Machine-learning estimates, not calculations

Task: estimate the ML-estimated HSE06 result for the Zr_Hf-Hf_i complex in baddeleyite-type HfO2.
Answer: binding energy (positive if they attract) (Zr_Hf(0) + Hf_i(0) → Zr_Hf–Hf_i(0)) 0.45 eV

Q: What does surrogate HSE06 give for the Na_i-O_i complex in α-quartz O2Si?
A: The binding energy (positive if they attract) (Fermi level at the valence band's top) is -0.89 eV.